Estimates for ideal, clean interfaces

According to ML-r²SCAN+rVV10, LaInO3(100) covered by CoAl(110) (remark: this method failed a lab check: a work of adhesion's change between two substrates) has a work of separation (WoS) of 2.08 J/m2. At the ML-r²SCAN+rVV10 level, GaAs(111)A [F-43m] on top of ZnS(111)A [F-43m] shows a work of interfacial separation of 0.98 J/m2.